Estimated by a model fitted to DFT

At the ML-estimated HSE06 level, the nearest-neighbour configuration of one S atom in place of a host C atom and a single N atom replacing Si in 4H-SiC (remark: shallow levels aren't counted) shows a position of the +1/0 level above the VBM of 2.79 eV.
According to ML-estimated HSE06, the Al_Hf-Lu_Hf complex in polar orthorhombic HfO2 has a binding energy at E_F = the host's own trapped hole's level of 1.24 eV.
At the estimated HSE06 level, a complex of an As atom occupying a Zr site and a Ge atom occupying a Zr site in m-ZrO2 (remark: shallow levels aren't counted) shows a -1/-3 level, VBM-referenced of 3.86 eV.